Machine-learning estimates, not calculations

In2O3 in Ia-3, Sr migration by the vacancy mechanism, bixbyite, on In's site, paired with a vacancy of In, charge -4 / estimated HSE06 / migration barrier 2.25 eV
fluorite-type CaF2, oxygen hopping between interstitial positions, charge state +2 / ML-estimated HSE06 / migration barrier 1.25 eV
GaN, chromium hopping between interstitial positions, charge state 0 / ML-predicted r2SCAN / migration barrier 1.72 eV
anatase TiO2, titanium-vacancy-assisted migration of titanium-site iron, charge state 0 / ML-r2SCAN / migration barrier 2.29 eV
SiC in P63mc, La migration by the vacancy mechanism, 4H, on Si's site, paired with a vacancy of Si, charge 0 / estimated HSE06 / migration barrier 5.21 eV
rutile SnO2, iodine hopping between interstitial positions, charge state -1 / ML-r2SCAN / migration barrier 0.54 eV
rhombohedral LaAlO3, tin hopping between interstitial positions, charge state +4 / ML-r2SCAN / migration barrier 2.28 eV
W, tungsten-vacancy-assisted migration of tungsten-site arsenic / ML-predicted r2SCAN / migration barrier 2.09 eV
InGaZnO4 in P2/m, Nb migration by the interstitial mechanism, ordered crystalline, charge +2 / ML-estimated r2SCAN / migration barrier 1.17 eV
InP in F-43m, Cr migration by the interstitial mechanism, zinc-blende, charge +3 / estimated r2SCAN / migration barrier 1.52 eV
bulk 2H-WSe2, hafnium hopping between interstitial positions, charge state +4 / ML-predicted r2SCAN / migration barrier 1.58 eV
Si, silicon-vacancy-assisted migration of silicon-site zinc, charge state -2 / ML-predicted r2SCAN / migration barrier 1.49 eV
rhombohedral YOF, manganese hopping between interstitial positions, charge state +1 / ML-HSE06 / migration barrier 1.95 eV
ZnTe in F-43m, Sc migration by the vacancy mechanism, zinc-blende, on Zn's site, paired with a vacancy of Zn, charge -1 / surrogate HSE06 / migration barrier 1.44 eV
ZnSe, arsenic hopping between interstitial positions, charge state +1 / ML-estimated r2SCAN / migration barrier 0.5 eV
HfSiO4 in I41/amd, C migration by the interstitial mechanism, zircon-type, charge +2 / ML-predicted r2SCAN / migration barrier 1.79 eV